Estimates, from a fitted model

Columns: ML-estimated static dielectric constant; ML-estimated highest Raman-active frequency [cm-1]
Ca₂ZnWO₆: 23, 833
SrMg3IF7: 6.5, 578
CaFe₂Si₃H₆O₁₃: 9, 2248
Ba₃Te₂C₂NF₉: 9, 1425
Sn₂H₂O₃: 14, 2107
CaSeO₃·H₂O: 7.6, 1968
Ba2InNbMo0.0198S0.0002O6.06 (space group Fm-3m): 31, 800
ScCo₂TaO₆: 19, 770
Cs2FeF4: 7.1, 432
SrPt(PO4)2: 7.7, 1124
Li₃SbS₄: 7.4, 439
Gd2Ti3MnCoO12: 33, 796
Cs₇Mn₂Br₁₁: 6.1, 163
Ba₂ZnSiO₅: 13, 943
Ag₂TeO₄: 10, 731
Ca₃NiO₄: 12, 518
BaSn(GeS₃)₃: 10, 441
ZnTe2O5: 17, 756
Hf₀.₆Ti₀.₄PbO₃: 280, 763
SrFeSnF7: 8, 562
Ca0.6Zn0.4ClF (space group P4/nmm): 9, 426
Sc4CO4: 17, 705
K₂SrAl₄Si₄O₁₆: 6.7, 1095
TbTiO3: 15, 639